ML estimates for materials that may not exist (not simulated directly)

We ran ML-r2SCAN on Ag3ReO4Te (P2_13) and found that its net moment is 0.00 μB per atom. We ran ML-r²SCAN+rVV10 on K6SrMg2Se6 (P3m1) and found that its electron mass (along c) is 0.3 m_e. We ran ML-r²SCAN shifted to the HSE06 gap on Na7Sc3Al3Sb3O20 (P2/c) and found that its onset of direct absorption at 10 per μm is 6.1 eV. We ran ML-r²SCAN + spin-orbit coupling on ZnBe2Si3N6 (C222) and found that its conduction spin splitting is 0 meV.